Surrogate-model predictions

{"formula": "film of PrH₂ (110) on BaZrN₂ (001)", "xc": "surrogate r2SCAN+rVV10", "remark": "this method failed a lab check: work of separation", "ideal work of separation [J/m^2]": 0.76}
{"formula": "Ir(001) on SrO(110) (rock salt structure)", "xc": "surrogate r2SCAN+rVV10", "remark": "this method failed a lab check: a work of adhesion's change between two substrates", "ideal work of separation [J/m^2]": 1.84}
{"formula": "Pm-3m MgPd(100) on I41/amd YPO4(110)", "xc": "surrogate r2SCAN+rVV10", "remark": "this method failed a lab check: work of separation", "ideal work of separation [J/m^2]": 0.99}
{"formula": "film of TiTc (100) on NaRhO₂ (101̄4)", "xc": "surrogate r2SCAN+rVV10", "remark": "this method failed a lab check: work of separation", "ideal work of separation [J/m^2]": 4.48}
{"formula": "film of Pd₂B (110) on BiO₂ (100)", "xc": "surrogate r2SCAN+rVV10", "remark": "this method failed a lab check: work of separation", "ideal work of separation [J/m^2]": 1.08}
{"formula": "film of TmMg (100) on SrGd₂O₄ (001)", "xc": "surrogate r2SCAN+rVV10", "remark": "this method failed a lab check: work of separation", "ideal work of separation [J/m^2]": 1.81}
{"formula": "film of BaNbO₃ (110) on tetragonal YSi₂ (001)", "xc": "surrogate r2SCAN+rVV10", "ideal work of separation [J/m^2]": 1.14}
{"formula": "Im-3m Li(100) on Fddd TiGe2(111)", "xc": "surrogate r2SCAN+rVV10", "ideal work of separation [J/m^2]": 1.82}
{"formula": "film of LaCuOS (001) on BaS (100)", "xc": "surrogate r2SCAN+rVV10", "ideal work of separation [J/m^2]": 0.97}
{"formula": "film of tetragonal YSi₂ (101) on ZnSb (001)", "xc": "surrogate r2SCAN+rVV10", "remark": "this method failed a lab check: work of separation", "ideal work of separation [J/m^2]": 1.19}
{"formula": "film of HfTe₂ (0001) on TaAs₂ (101̄)", "xc": "surrogate r2SCAN+rVV10", "ideal work of separation [J/m^2]": 0.33}
{"formula": "film of VRh₃ (111) on CuAu (110)", "xc": "surrogate r2SCAN+rVV10", "ideal work of separation [J/m^2]": 3.6}
{"formula": "film of InBi (001) on Ag₂BaSnS₄ (001)", "xc": "surrogate r2SCAN+rVV10", "remark": "this method failed a lab check: work of separation", "ideal work of separation [J/m^2]": 0.47}
{"formula": "film of TaS₂ (0001) on WSi₂ (001)", "xc": "surrogate r2SCAN+rVV10", "ideal work of separation [J/m^2]": 1.31}
{"formula": "film of Cu₂GeTe₃ (010) on RbTmO₂ (0001)", "xc": "surrogate r2SCAN+rVV10", "remark": "this method failed a lab check: work of separation", "ideal work of separation [J/m^2]": 0.34}
{"formula": "Cmcm LaRh(010) on I-4 Zr3Te(100)", "xc": "surrogate r2SCAN+rVV10", "ideal work of separation [J/m^2]": 2.05}